# A fitted model's guesses (not simulated directly)

We ran ML-r²SCAN+rVV10 shifted to the HSE06 gap on trigonal F2O6P2Si (P-3m1, #164) and found that its Abbe number is 94.

When orthorhombic Cu6F11O (Amm2, #38) is calculated with ML-r²SCAN+U shifted to the HSE06 gap, the Abbe number is 8.0.

When orthorhombic Ba2MgTe3 (Pnma, #62) is calculated with ML-r²SCAN shifted to the HSE06 gap, the Abbe number is 9.4.

We ran ML-r²SCAN+U shifted to the HSE06 gap on Na2V2(PO4)(SO4)F3 (P42/m) and found that its Abbe number is 35.4.

When monoclinic CsH3Li2Se3 (P2_1/m, #11) is calculated with ML-r²SCAN shifted to the HSE06 gap, the Abbe number is 20.9.

We ran ML-r²SCAN+U+rVV10 shifted to the HSE06 gap on orthorhombic C3H9F6P3O2V2 (P222_1, #17) and found that its Abbe number is 44.5.

We ran ML-r²SCAN shifted to the HSE06 gap on cubic Ba3Ca5O11Sc2 (F-43m, #216) and found that its Abbe number is 35.0.

When RbK2(SH)3 (P21/m) is calculated with ML-r²SCAN shifted to the HSE06 gap, the Abbe number is 27.7.

We ran ML-r²SCAN+rVV10 shifted to the HSE06 gap on tetragonal ErPbRbS5Si (P4_32_12, #96) and found that its Abbe number is 13.5.

We ran ML-r²SCAN+U shifted to the HSE06 gap on Ra4Zn3NiB8O20 (P1) and found that its Abbe number is 60.2.

We ran ML-r²SCAN shifted to the HSE06 gap on rhombohedral F3MoO3Rb3 (R3, #146) and found that its Abbe number is 38.0.

When rhombohedral O6PbSnZn2 (R3, #146) is calculated with ML-r²SCAN shifted to the HSE06 gap, the Abbe number is 13.7.

When triclinic Ag2CF6MnO2 (P-1, #2) is calculated with ML-r²SCAN shifted to the HSE06 gap, the Abbe number is 12.8.

When orthorhombic K2LaN4Re (Pmn2_1, #31) is calculated with ML-r²SCAN shifted to the HSE06 gap, the Abbe number is 12.3.

We ran ML-r²SCAN+rVV10 shifted to the HSE06 gap on SrAgScTe3 (P21/m) and found that its Abbe number is 8.0.

When monoclinic CaHg2O3 (C2/m, #12) is calculated with ML-r²SCAN shifted to the HSE06 gap, the Abbe number is 14.9.

We ran ML-r²SCAN+U shifted to the HSE06 gap on SrFeTi(AsO4)3 (R3c) and found that its Abbe number is 25.5.

When monoclinic H2OTe2 (Cm, #8) is calculated with ML-r²SCAN+rVV10 shifted to the HSE06 gap, the Abbe number is 6.16.

When monoclinic B6Ba3Se15Y2 (Pm, #6) is calculated with ML-r²SCAN shifted to the HSE06 gap, the Abbe number is 11.7.

When monoclinic F5GeMnTl (C2/c, #15) is calculated with ML-r²SCAN+U shifted to the HSE06 gap, the Abbe number is 28.7.

When monoclinic Cd2Ge3O8 (C2/m, #12) is calculated with ML-r²SCAN shifted to the HSE06 gap, the Abbe number is 39.3.

We ran ML-r²SCAN shifted to the HSE06 gap on NaTaGeO5 (C2/c) and found that its Abbe number is 35.4.

When monoclinic Cs2F8Mg3 (C2/m, #12) is calculated with ML-r²SCAN shifted to the HSE06 gap, the Abbe number is 102.

We ran ML-r²SCAN shifted to the HSE06 gap on orthorhombic ErGdO3 (Pnma, #62) and found that its Abbe number is 50.7.